Estimates from a network trained on simulations for known or invented materials:

compound  symmetry  method  C33 [GPa]
orthorhombic Ba₄P₃  Pbam  ML-r2SCAN+rVV10  64
monoclinic NH₄BTaO₄F  Cc  ML-r2SCAN+rVV10 and r2SCAN  77
Ba3AsP  P21/c  ML-r2SCAN+rVV10  48
monoclinic Ge₃SrAg₂  C2/m  ML-r2SCAN+rVV10  99
monoclinic V₂O₄(OH)  C2/m  ML-r2SCAN+U+rVV10  162
tetragonal BaCaAl₉FeNi  P422  ML-r²SCAN  124
BaSrAl6In6Co4Pb6  Cmcm  ML-r²SCAN  97
trigonal AsGaSeS  P3m1  ML-r2SCAN+rVV10  29
monoclinic NiCdAs₄O₁₂  C2/c  ML-r²SCAN  160
orthorhombic Y₈Ge₃SbTe₄  Pmmm  ML-r2SCAN+rVV10  123
tetragonal ThNi₂Sn₂  P4/nmm  ML-r²SCAN  170
rhombohedral Ca₃Rh₂  R-3  ML-r²SCAN  72